Rough figures, taken from calculations and perturbed at random.

What does approximate HSE06 give for the binding energy (positive if they attract) (Fermi level at the conduction band's bottom) of Y on the Hf site paired with W on the Hf site in baddeleyite-type HfO2 (remark: some electrons of W_Hf(-3) may be the host's own)? about -0.34 eV.
Turning to the orthorhombic BiInO3 (100)/orthorhombic perovskite BaTiO3 (010) interface, the approximate r2SCAN+rVV10 with HSE06 band edges conduction offset (film less substrate) amounts to 0.55 eV.
In the case of the cubic AlP (100)/orthorhombic Sb2Se3 (100) interface, the valence offset (film less substrate) from approximate r2SCAN+rVV10 with HSE06 band edges is about 0.33 eV.
Based on approximate r²SCAN, the transition level above valence band (0/-2) for a H interstitial defect paired with Mg on the Al site in theta-Al2O3 is estimated at 3.57 eV.
For La on the Sr site paired with F on the O site in antiferrodistortive SrTiO3 (remark: sensitive to the host's soft mode; the perfect host can distort, which the reference lacks), approximate HSE06 gives the binding energy (positive if they attract) (between neutral defects) as about -0.7 eV.
